{"formula": "InAs/GaAs heterojunction on In0.1875Al0.8125As(001)", "xc": "ML-HSE06 + spin-orbit coupling", "remark": "this method failed a lab check", "hole barrier from the first layer into the second [eV]": 0.2}
{"formula": "Ba4Sr2Ge5", "sg": "Pnma, orthorhombic", "case": "Sr/Ba site exchange, charge: 0", "xc": "ML-r2SCAN", "energy to exchange two nearby atoms [eV]": 0.1}